ML estimates for real and hypothetical materials (not first-principles results).

ML-HSE06 with spin–orbit coupling run on In0.25Ga0.75As0.125P0.875/Zn0.375Cd0.625S0.3125Se0.6875 heterostructure, strained to GaAs (001) (remark: this method failed a lab check) finished: conduction band offset E_c(Zn0.375Cd0.625S0.3125Se0.6875) − E_c(In0.25Ga0.75As0.125P0.875) = -0.63 eV
ML-HSE06 with spin–orbit coupling run on Ge1−xSnx (x = 0.0625)/GaAs1−xSbx (x = 0.4375) heterostructure, strained to InP (001) (remark: this method failed a lab check) finished: conduction band offset E_c(GaAs0.5625Sb0.4375) − E_c(Ge0.9375Sn0.0625) = 0.31 eV
ML-HSE06 with spin–orbit coupling run on InxAl1−xAs (x = 0.6875)/AlAs heterostructure, strained to Ge (110) (remark: this method failed a lab check) finished: conduction band offset E_c(AlAs) − E_c(In0.6875Al0.3125As) = 0.29 eV
ML-HSE06 with spin–orbit coupling run on Al0.8125Ga0.1875P0.75Sb0.25/AlAs0.875Sb0.125 on GaAs(001) (remark: this method failed a lab check) finished: conduction band offset E_c(AlAs0.875Sb0.125) − E_c(Al0.8125Ga0.1875P0.75Sb0.25) = 0.11 eV